Surrogate-model predictions

{"compound": "rhombohedral Ti5Al2C3(0001) on tantalum nitride (10-11) [P-6m2]", "method": "ML-estimated r2SCAN+rVV10", "work of interfacial separation [J/m²]": 4.11}
{"compound": "cubic iridium(110) on cubic argon(110)", "method": "ML-estimated r2SCAN+rVV10", "remark": "this method failed a lab check: work of separation", "work of interfacial separation [J/m²]": 0.24}
{"compound": "P63/mmc MoS2(0001) on I4122 CdAs2(110)", "method": "ML-estimated r2SCAN+rVV10", "work of interfacial separation [J/m²]": 0.52}
{"compound": "monoclinic Nb2Se(001) on trigonal titanium disulfide (0001)", "method": "ML-estimated r2SCAN+rVV10", "remark": "this method failed a lab check: work of separation", "work of interfacial separation [J/m²]": 0.91}
{"compound": "tin selenide (111) [Cmcm] on orthorhombic indium monosulfide (010)", "method": "ML-estimated r2SCAN+rVV10", "work of interfacial separation [J/m²]": 0.96}
{"compound": "tetragonal PdHg(101) on tetragonal Rb2HgO2(101)", "method": "ML-estimated r2SCAN+rVV10", "remark": "this method failed a lab check: work of separation", "work of interfacial separation [J/m²]": 0.47}
{"compound": "P-3m1 Co2AlSi2(0001) on P63mc CdBr2(0001) [4H polytype]", "method": "ML-estimated r2SCAN+rVV10", "remark": "this method failed a lab check: work of separation", "work of interfacial separation [J/m²]": 0.26}
{"compound": "La(111) on KMgF3(110) (cubic perovskite structure)", "method": "ML-estimated r2SCAN+rVV10", "remark": "this method failed a lab check: a work of adhesion's change between two substrates", "work of separation (WoS) [J/m²]": 0.73}
{"compound": "A-type neodymium oxide (0001) on hexagonal zinc sulfide (0001)B", "method": "ML-estimated r2SCAN+rVV10", "work of interfacial separation [J/m²]": 0.95}
{"compound": "fcc rhodium(111) on CsCl-type TbZn(100)", "method": "ML-estimated r2SCAN+rVV10", "work of interfacial separation [J/m²]": 4.57}
{"compound": "β-BaO2H2(001) on rhombohedral La2GeI2(0001)", "method": "ML-estimated r2SCAN+rVV10", "work of interfacial separation [J/m²]": 0.28}
{"compound": "P-6m2 TaN(11-20) on Fm-3m PtIn2(110)", "method": "ML-estimated r2SCAN+rVV10", "work of interfacial separation [J/m²]": 2.36}
{"compound": "CsCl-type thorium monotelluride (111) on cubic iridium(111)", "method": "ML-estimated r2SCAN+rVV10", "work of interfacial separation [J/m²]": 3.98}
{"compound": "tetragonal iron platinum (001) on rock-salt thorium monophosphide (100)", "method": "ML-estimated r2SCAN+rVV10", "work of interfacial separation [J/m²]": 3.3}
{"compound": "rutile ruthenium dioxide (100) on orthorhombic CaAg(001)", "method": "ML-estimated r2SCAN+rVV10", "work of interfacial separation [J/m²]": 2.8}
{"compound": "bcc vanadium(111) on rhombohedral MgPSe3(0001)", "method": "ML-estimated r2SCAN+rVV10", "remark": "this method failed a lab check: work of separation", "work of interfacial separation [J/m²]": 3.63}
{"compound": "B2 HoMg(100) on cubic zinc sulfide (110)", "method": "ML-estimated r2SCAN+rVV10", "remark": "this method failed a lab check: work of separation", "work of interfacial separation [J/m²]": 2.12}
{"compound": "cubic scandium trialuminide (110) on orthorhombic Ta5B6(010)", "method": "ML-estimated r2SCAN+rVV10", "work of interfacial separation [J/m²]": 3.58}
{"compound": "bcc tungsten(100) on hexagonal BaAgSb(10-12)", "method": "ML-estimated r2SCAN+rVV10", "remark": "this method failed a lab check: work of separation", "work of interfacial separation [J/m²]": 2.13}
{"compound": "fcc copper(110) on rhombohedral ferric oxide (0001)", "method": "ML-estimated r2SCAN+rVV10", "remark": "this method failed a lab check: work of separation", "work of interfacial separation [J/m²]": 2.15}
{"compound": "tetragonal dihafnium silicide (001) on tetragonal actinium oxybromide (001)", "method": "ML-estimated r2SCAN+rVV10", "remark": "this method failed a lab check: work of separation", "work of interfacial separation [J/m²]": 0.73}
{"compound": "cubic YPt3(100) on hexagonal yttrium diboride (11-20)", "method": "ML-estimated r2SCAN+rVV10", "work of interfacial separation [J/m²]": 4.08}
{"compound": "cubic potassium oxide (110) on cubic cadmium telluride (100)", "method": "ML-estimated r2SCAN+rVV10", "work of interfacial separation [J/m²]": 0.81}
{"compound": "MAX-phase Ti2GaN(0001) on stannite Cu2CdSnTe4(001)", "method": "ML-estimated r2SCAN+rVV10", "remark": "this method failed a lab check: work of separation", "work of interfacial separation [J/m²]": 2.77}
{"compound": "β-Mo2N(101) on trigonal platinum diselenide (0001)", "method": "ML-estimated r2SCAN+rVV10", "work of interfacial separation [J/m²]": 2.3}
{"compound": "tetragonal Mn2Au(103) on rhombohedral Bi3Se4(0001)", "method": "ML-estimated r2SCAN+rVV10", "work of interfacial separation [J/m²]": 1.51}
{"compound": "tetragonal molybdenum dioxide (100) on orthorhombic distrontium germanide (001)", "method": "ML-estimated r2SCAN+rVV10", "remark": "this method failed a lab check: work of separation", "work of interfacial separation [J/m²]": 1.52}
{"compound": "P63/mmc Ti3SiC2(0001) on Fm-3m YH2(111)", "method": "ML-estimated r2SCAN+rVV10", "work of interfacial separation [J/m²]": 2.39}
{"compound": "B2 HoMg(110) on perovskite NdRhO3(100)", "method": "ML-estimated r2SCAN+rVV10", "remark": "this method failed a lab check: work of separation", "work of interfacial separation [J/m²]": 4.66}
{"compound": "pyrite-type palladium diarsenide (100) on tetragonal Cu2CdSiTe4(001)", "method": "ML-estimated r2SCAN+rVV10", "remark": "this method failed a lab check: work of separation", "work of interfacial separation [J/m²]": 0.74}
{"compound": "L12 trinickel silicide (100) on cubic silicon(100)", "method": "ML-estimated r2SCAN+rVV10", "remark": "this method failed a lab check: work of separation", "work of interfacial separation [J/m²]": 3.89}
{"compound": "monoclinic arsenic trisulfide (010) on orthorhombic strontium hafnate (001)", "method": "ML-estimated r2SCAN+rVV10", "work of interfacial separation [J/m²]": 0.59}